CaAu4ZnIn2 [R-3m], Zn and Au on each other's sites, charge: 0 / ML-r2SCAN / site-exchange energy for two neighboring atoms: 0.2 eV